Estimated by a model fitted to DFT

[estimated r2SCAN+rVV10] BaAg2(112) covered by CuAl(11-2): work of separation (WoS) = 1.85 J m⁻²
[estimated r2SCAN+rVV10] TmNiSb(110) covered by ruthenium dioxide (100) (remark: this method failed a lab check: work of separation): work of separation (WoS) = 2.91 J m⁻²
[estimated r2SCAN+rVV10] Zr-terminated aluminium diboride-structured zirconium diboride (0001) with an iridium(111) overlayer (remark: this method has passed no lab check, and failed one on pairs that react): interfacial cleavage energy = 5.92 J m⁻²
[estimated r2SCAN+rVV10] I41md NbAs(001) on Fm-3m TbAs(100): work of separation (WoS) = 2.31 J m⁻²
[estimated r2SCAN+rVV10] LaPt2(100) covered by bcc tungsten(111): work of separation (WoS) = 3.51 J m⁻²
[estimated r2SCAN+rVV10] copper(II) sulfide (0001) covered by arsenic(0001): work of separation (WoS) = 1.13 J m⁻²
[estimated r2SCAN+rVV10] titanium monoxide (001) covered by nickel subsulfide (21-31): work of separation (WoS) = 2.31 J m⁻²
[estimated r2SCAN+rVV10] GST124(0001) covered by tetragonal zirconia(001): work of separation (WoS) = 0.33 J m⁻²
[estimated r2SCAN+rVV10] Pd7Se4(100) covered by TiGa3(112): work of separation (WoS) = 2.7 J m⁻²
[estimated r2SCAN+rVV10] hexagonal cadmium selenide (10-10) covered by Ge4As2Te7(0001): work of separation (WoS) = 0.37 J m⁻²
[estimated r2SCAN+rVV10] Ta2Ni(110) covered by nickel germanide (101): work of separation (WoS) = 4.38 J m⁻²
[estimated r2SCAN+rVV10] niobium(100) covered by scandium monosilicide (111): work of separation (WoS) = 3.23 J m⁻²